Rough figures, taken from calculations and perturbed at random.

The work per unit area to separate the interface into two free surfaces for the FePt (001)/Ga2AsP (001) [zincblende (100)] interface (remark: this method failed a lab check: work of separation), according to approximate r²SCAN+rVV10, is about 2.89 J m⁻².
For reference, the approximate r²SCAN+rVV10 work per unit area to separate the interface into two free surfaces for the Bi2Te2S (0001)/RbYS2 (0001) interface is 0.1 J m⁻².
In the case of Pb (111)/rutile-type MgF2 (110) (remark: this method failed a lab check: a work of adhesion's change between two substrates), the reversible work per unit area to separate the interface into two free surfaces from approximate r²SCAN+rVV10 is about 0.26 J m⁻².
The short answer is that the approximate r²SCAN+rVV10 work per unit area to separate the interface into two free surfaces for the NbAs (101)/LuPO4 (100) interface (remark: this method failed a lab check: work of separation) is 0.98 J m⁻².
Approximate r²SCAN+rVV10 work per unit area to separate the interface into two free surfaces for the Mo5Si3 (110)/CdSnAs2 (110) interface (remark: this method failed a lab check: work of separation): 2.31 J m⁻².
Next is Pnma Sb2Se3(101) on Fm-3m CeO2(110), where approximate r²SCAN+rVV10 puts the work per unit area to separate the interface into two free surfaces at 0.25 J m⁻².
Our approximate r²SCAN+rVV10 estimate of the work per unit area to separate the interface into two free surfaces for I4/mmm VNi3(001) on Pnnm RuSb2(101) (remark: this method failed a lab check: work of separation) is 3.28 J m⁻².
Property: work per unit area to separate the interface into two free surfaces; system: the TaN (10-11) [P-62m]/YMg (110) interface; approximate r²SCAN+rVV10 value: 3.2 J m⁻².
What does approximate r²SCAN+rVV10 give for the reversible work per unit area to separate the interface into two free surfaces of Ta (110)/anti-rutile-type Ti2N (110)? about 4.4 J m⁻².
For I4/mmm Pt2Si(112) on Ia-3 La2O3(110) (remark: this method failed a lab check: work of separation), the work per unit area to separate the interface into two free surfaces at the approximate r²SCAN+rVV10 level of theory is about 1.59 J m⁻².
Result for Zr(0001) on Li2O(111) (antifluorite structure) (remark: this method failed a lab check: a work of adhesion's change between two substrates), approximate r²SCAN+rVV10 level, reversible work per unit area to separate the interface into two free surfaces: 0.70 J m⁻².
For Ga (010)/SrO-ended cubic perovskite-type SrTiO3 (001) (remark: this method failed a lab check: a work of adhesion's change between two substrates), approximate r²SCAN+rVV10 gives the reversible work per unit area to separate the interface into two free surfaces as about 0.76 J m⁻².
When Cr (110)/Ti-ended 211 MAX-type Ti2AlC (0001) is treated with approximate r²SCAN+rVV10, the reversible work per unit area to separate the interface into two free surfaces is about 4.94 J m⁻².
The approximate r²SCAN+rVV10 value of the work per unit area to separate the interface into two free surfaces for the Ta3S2 (010)/TbMg (100) interface is about 2.60 J m⁻².
Method: approximate r²SCAN+rVV10; property: work per unit area to separate the interface into two free surfaces; structure: the Bi2TeO6 (010)/SrZnF4 (001) interface; value: 2.20 J m⁻².
